Surrogate-model predictions

At the ML-estimated r2SCAN+rVV10 level, R-3m B6O(10-11) on Pnma Cs2S(001) shows a work of separation of 1.11 J/m2. At the ML-estimated r2SCAN+rVV10 level, P-6m2 WC(11-20) on Cmcm ScGe2(010) shows a work of separation of 3.19 J/m2. According to ML-estimated r2SCAN+rVV10, Fm-3m Th(111) on Fm-3m NaCl(100) (remark: this method failed a lab check: work of separation) has a work of separation of 0.28 J/m2. According to ML-estimated r2SCAN+rVV10, Cmc21 MoP2(111) on Pm-3m TlBr(110) (remark: this method failed a lab check: work of separation) has a work of separation of 0.6 J/m2.